# ML estimates for materials that may not exist

formula & theory & remark & predicted gap with tail states [eV] \\
\hline
amorphous Al65Si29Ti6 oxide & ML-r2SCAN & a learned potential made the glass & 3.3 \\